## In0.1875Ga0.8125As/AlAs0.1875P0.8125 on GaP0.9375Sb0.0625(001)
ML-HSE06 + spin-orbit coupling results
remark: this method failed a lab check
E_v(first layer) - E_v(second layer): 1.23 eV

## In0.0625Al0.9375As/MgS0.6875Se0.3125 on GaSb(001)
ML-HSE06 + spin-orbit coupling results
remark: this method failed a lab check
E_v(first layer) - E_v(second layer): 1.75 eV

## Cd0.375Zn0.625S/Al0.75Ga0.25As0.875P0.125 heterojunction, strained to GaAs (001)
ML-HSE06 + spin-orbit coupling results
remark: this method failed a lab check
E_v(first layer) - E_v(second layer): -1.10 eV

## Ga0.4375In0.5625As/GaSb0.25As0.75 heterojunction, strained to GaAs (001)
ML-HSE06 + spin-orbit coupling results
remark: this method failed a lab check
E_v(first layer) - E_v(second layer): -0.18 eV

## AlP0.6875As0.3125/Ga0.875In0.125As heterojunction, strained to AlAs0.5P0.5 (001)
ML-HSE06 + spin-orbit coupling results
remark: this method failed a lab check
E_v(first layer) - E_v(second layer): -1.03 eV

## CdTe0.875Se0.125/Cd0.6875Hg0.3125Te heterojunction, strained to CdTe (001)
ML-HSE06 + spin-orbit coupling results
remark: this method failed a lab check
E_v(first layer) - E_v(second layer): -0.19 eV

## Zn0.6875Mg0.3125S0.625Te0.375/AlAs heterojunction, strained to ZnSe (001)
ML-HSE06 + spin-orbit coupling results
remark: this method failed a lab check
E_v(first layer) - E_v(second layer): -0.11 eV

## Al0.0625Ga0.9375N/In0.0625Al0.0625Ga0.875N on Al0.0625Ga0.9375N(0001)
ML-HSE06 + spin-orbit coupling results
remark: this method failed a lab check
E_v(first layer) - E_v(second layer): -0.09 eV

## In0.5Ga0.5Sb/In0.0625Al0.9375As0.1875Sb0.8125 on InAs0.875P0.125(001)
ML-HSE06 + spin-orbit coupling results
remark: this method failed a lab check
E_v(first layer) - E_v(second layer): 0.69 eV

## In0.625Ga0.375As0.8125P0.1875/In0.375Al0.625As0.875Sb0.125 heterojunction, strained to GaSb (001)
ML-HSE06 + spin-orbit coupling results
remark: this method failed a lab check
E_v(first layer) - E_v(second layer): 0.10 eV

## Cd0.875Zn0.125Se/Zn0.4375Cd0.5625Se0.1875Te0.8125 heterojunction, strained to Zn0.5625Cd0.4375Te (001)
ML-HSE06 + spin-orbit coupling results
remark: this method failed a lab check
E_v(first layer) - E_v(second layer): -0.52 eV

## Ga0.1875Al0.8125P/AlSb0.125As0.875 heterojunction, strained to GaAs (001)
ML-HSE06 + spin-orbit coupling results
remark: this method failed a lab check
E_v(first layer) - E_v(second layer): -0.55 eV

## AlAs0.875P0.125/Zn0.1875Mg0.8125S on In0.045Ga0.955As(001)
ML-HSE06 + spin-orbit coupling results
remark: this method failed a lab check
E_v(first layer) - E_v(second layer): 1.95 eV

## Al0.8125Ga0.1875As0.6875P0.3125/Ge heterojunction, strained to GaP (001)
ML-HSE06 + spin-orbit coupling results
remark: this method failed a lab check
E_v(first layer) - E_v(second layer): -1.33 eV

## In0.25Ga0.75As0.625Sb0.375/In0.625Ga0.375As0.8125P0.1875 heterojunction, strained to In0.8125Al0.1875P (001)
ML-HSE06 + spin-orbit coupling results
remark: this method failed a lab check
E_v(first layer) - E_v(second layer): 0.47 eV

## Ge0.9375Si0.0625/Ge0.5Si0.5 heterojunction, strained to Si (001)
ML-HSE06 + spin-orbit coupling results
remark: this method failed a lab check
E_v(first layer) - E_v(second layer): 0.47 eV